These calculated values have been blurred a little, so none is exact

approximate HSE06 predicts that the nearest-neighbour configuration of Si substituting for Y and the Zr-on-Y substitution in bixbyite Y2O3 has a binding energy (positive if they attract) (Si_Y(-1) + Zr_Y(0) → Si_Y–Zr_Y(-1)) of 0.98 eV.